Calculated results with some random noise added

## wurtzite GaN, Mn on Ga's site next to interstitial Be
approximate HSE06 results
binding energy associated with Mn_Ga(+1) + Be_i(+2) → Mn_Ga–Be_i(+3): -0.29 eV

## crystalline InGaZnO4, with Ga and Zn ordered in rows, nearest-neighbour pair of N substituting for O and a vacancy left by a missing O atom
approximate HSE06 results
binding energy (positive if they attract) (Fermi level at mid-gap): 0.22 eV

## silicon, single H interstitial with a single C interstitial as its nearest neighbour
approximate HSE06 results
energy lowering upon pairing, C_i(0) + H_i(+1) → C_i–H_i(+1): 2.34 eV

## hafnon, HfSiO4, V_O vacancy beside a F atom occupying an O site
approximate HSE06 results
remark: the host may rearrange around F_O(-1)
fixed-charge binding energy for F_O(-1) + v_O(-1) → F_O–v_O(-2): -0.03 eV

## C-type Y2O3, Al_Y-Al_Y complex
approximate HSE06 results
binding energy of the complex formed via Al_Y(-1) + Al_Y(0) → Al_Y–Al_Y(-1): 0.26 eV

## ferroelectric orthorhombic HfO2, nearest-neighbour pair of the F-on-O substitution and the H_i defect
approximate HSE06 results
energy lowering upon pairing, F_O(+1) + H_i(-1) → F_O–H_i(0): 0.16 eV

## beta-Ga2O3, In on Ga's site next to Li on Ga's site
approximate HSE06 results
remark: the host may rearrange around In_Ga–Li_Ga(+2)
pair binding energy for a Fermi level at the host's own trapped hole's level: 0.31 eV

## 2H-MoS2 (P63/mmc), one Nb atom in place of a host Mo atom directly beside F at a site normally held by S
approximate HSE06 results
complex binding energy for total charge -1: 0.33 eV

## zinc-blende SiGe, Sn substituting for Ge directly beside Sb on the Si sublattice, an ordered alloy
approximate HSE06 results
remark: Sn_Ge(0) can rearrange into a lower defect
binding energy (positive if they attract) (Fermi level at the valence band's top): -0.37 eV

## α-quartz SiO2, one N atom in place of a host O atom and an extra Na atom between lattice sites side by side
approximate HSE06 results
binding energy (positive if they attract) (between neutral defects): 5.69 eV

## cubic GaAs, nearest-neighbor pair of an extra, interstitial lithium atom and nitrogen on the arsenic site
approximate HSE06 results
binding energy of the neutral pair: -0.33 eV

## wurtzite AlN, Ca substituting for Al beside a Be_Al substitution
approximate HSE06 results
binding energy (Fermi level at mid-gap): -0.41 eV